MgxZn1−xO (x = 0.125)/AlxGa1−xN (x = 0.8125) heterojunction on GaN(10−10)
functional: ML-HSE06+SOC
remark: this method failed a lab check
valence band discontinuity ΔEv (positive if higher in Mg0.125Zn0.875O): 0.46 eV

AlxGa1−xN (x = 0.25)/In0.25Al0.3125Ga0.4375N heterojunction on AlN(0001)
functional: ML-HSE06+SOC
remark: this method failed a lab check
valence band discontinuity ΔEv (positive if higher in Al0.25Ga0.75N): -0.32 eV

Al0.125Ga0.875As0.5P0.5/Ni heterojunction on GaAs(110)
functional: ML-HSE06+SOC
remark: this method failed a lab check
valence band discontinuity ΔEv (positive if higher in Al0.125Ga0.875As0.5P0.5): 0.26 eV

GaAs0.875P0.125/In0.1875Al0.125Ga0.6875As0.8125P0.1875 on GaAs(001)
functional: ML-HSE06+SOC
remark: this method failed a lab check
valence band discontinuity ΔEv (positive if higher in GaAs0.875P0.125): 0.06 eV